Surrogate-model predictions for known or invented materials (not simulated directly).

* BeAg2SiSe4 (space group I-42m, #121), (101) surface plane, from the bulk band edges: ML-r2SCAN+rVV10 ionization potential 5.56 eV
* K(110) on top of KCl(001): ML-r2SCAN+rVV10 with HSE06 band edges Schottky barrier height for electrons 0.87 eV